All values below are estimates from a machine-learned model of what the named method would give, not calculations or measurements. Some random noise has been added.

The table lists the surrogate r2SCAN+rVV10 relaxed separation work for the interface between Al$_{3}$Sc (111) and B-terminated HfB$_{2}$ (0001) containing Cl at an areal density of 11.8 nm^-2 (remark: this method has passed no lab check, and failed one on pairs that react) as 0.53 J m-2.
Checked the surrogate HSE06 pair binding energy for neutral defects (positive means attraction) for the Fe-Br pair (Fe_Ge–Br_Ge) in α-germanium and got 1.7 eV.
For reference, the surrogate r²SCAN dopant segregation energy for N substituting for Si at the interface between Pt$_{2}$Si and Si (110) (remark: an idealized interface) is -1.1 eV.
Method: surrogate r²SCAN; property: segregation energy (final minus initial energy as the dopant leaves the semiconductor interior for the best interface site); structure: H at an interstitial site in the interfacial region of Os/SiGe (100) (remark: an idealized interface); value: about -1.6 eV.
